film of HfMo2(110) (Fd-3m) on Li3Sb(100) (Fm-3m), coincidence cell 3 / ML-r2SCAN+rVV10 with HSE06 band edges (remark: this method failed a lab check) / electron barrier: 0.45 eV